Machine-learning estimates, not calculations

surrogate r2SCAN+rVV10 gives a film of Fm3̄m Au(100) on Fm3̄m NaBr(110) (remark: this method failed a lab check: work of separation) a work of separation of 0.51 J/m².

surrogate r2SCAN+rVV10 gives Im-3m Fe(110) on Imma BaAg2(011) a work of separation of 1.89 J/m².

surrogate r2SCAN+rVV10 gives a film of P3̄m1 Ag₂BaS₂(0001) on P3₁21 Se(101̄0) a work of separation of 0.49 J/m².

surrogate r2SCAN+rVV10 gives a film of Pm3̄m LaPb₃(111) on P3̄m1 Pd₃P₂S₈(0001) (remark: this method failed a lab check: work of separation) a work of separation of 0.37 J/m².

surrogate r2SCAN+rVV10 gives Ga(010) on top of In₂O₃(112̄0) (corundum type) (remark: this method failed a lab check: a work of adhesion's change between two substrates) a work of separation of 1.65 J/m².

surrogate r2SCAN+rVV10 predicts that a film of Pnma Cr₃C(011) on Fd3̄m ZrMo₂(100) has a work of separation of 4.95 J/m².

surrogate r2SCAN+rVV10 predicts that a film of P6₃mc ZnS(101̄0) on Fm3̄m MnO(100) has a work of separation of 0.69 J/m².

surrogate r2SCAN+rVV10 predicts that a film of Cmmm Nb₅B₆(010) on Fm3̄m Cs₂PtCl₆(100) (remark: this method failed a lab check: work of separation) has a work of separation of 0.59 J/m².